A fitted model's guesses for known or invented materials:

Crystal	Method	Remark	EWF [eV]
crystalline HfLu in contact with a-SiO2	ML-r2SCAN	a learned potential made the glass; this method failed a lab check	3.33
crystalline TiW in contact with a-Al2O3	ML-r2SCAN	a learned potential made the glass; this method failed a lab check	4.06
crystalline TiPtN2 in contact with a-Al2O3	ML-r2SCAN	a learned potential made the glass; this method failed a lab check	4.22
largely disordered CrRu on amorphous ZrO2	ML-r2SCAN	a learned potential made the glass; this method failed a lab check	4.13
Ir3Be in contact with a-Al2O3	ML-r2SCAN	a learned potential made the glass; this method failed a lab check	4.73
crystalline Cr3Hf in contact with a-Al2O3, interfacial oxygen 2 nm⁻²	ML-r2SCAN	a learned potential made the glass; this method failed a lab check	3.66
largely disordered PtTi on amorphous HfO2	ML-r2SCAN	a learned potential made the glass; this method failed a lab check	3.86
Sr3Cd in contact with a-ZrO2	ML-r2SCAN	a learned potential made the glass; this method failed a lab check	3.53